Estimated by a model fitted to DFT

4H-silicon carbide (space group No. 186), defect pair of a Be-for-C substitution and a B-for-Si substitution by ML-estimated HSE06 -> E_bind ((B_{Si}–Be_{C})⁺ from B_{Si}⁰ + Be_{C}⁺, positive means attraction) 2.21 eV
hafnium oxide (space group No. 29), defect pair of a Se-for-O substitution and a F-for-O substitution by ML-estimated HSE06 (remark: shallow levels aren't counted) -> (+/-) level relative to the valence band maximum 5.31 eV
α-alumina, defect pair of the Fe interstitial and a vacancy on the O sublattice by ML-HSE06 (remark: shallow levels aren't counted) -> (4+/3+) level's depth below the conduction band minimum 5.99 eV
gallium nitride, defect pair of a K-for-Ga substitution and a Hf-for-Ga substitution by ML-HSE06 (remark: shallow levels aren't counted) -> (0/-) level relative to the valence band maximum 0.99 eV